Estimated by a model fitted to DFT

## wurtzite ZnO, Be on the Zn site next to Na replacing a Zn atom
ML-HSE06 results
remark: shallow levels aren't counted
0/-1 charge-state transition energy above the VBM: 0.81 eV

## HfZrO4 (space group Pc), titanium substituting for hafnium beside a lithium atom occupying a zirconium site, an ordered alloy
estimated HSE06 results
remark: shallow levels aren't counted
transition level above valence band (-3/-4): 4.33 eV

## 4H-SiC, Se at a site normally held by Si and an extra Cu atom between lattice sites side by side
ML-HSE06 results
remark: shallow levels aren't counted
thermodynamic 0/-1 level above the valence band: 2.85 eV

## zinc-blende GaP, F on P's site next to interstitial H
surrogate HSE06 results
remark: shallow levels aren't counted
thermodynamic +1/0 level above the valence band: 1.52 eV